# Properties predicted by machine learning (not calculations)

ML-DFT-r2SCAN run on Li₄GaRh₃O₈ [No. 166] finished: bulk modulus = 138 GPa
ML-DFT-r2SCAN run on Nb₂MoO₆ [No. 14] finished: bulk modulus = 207 GPa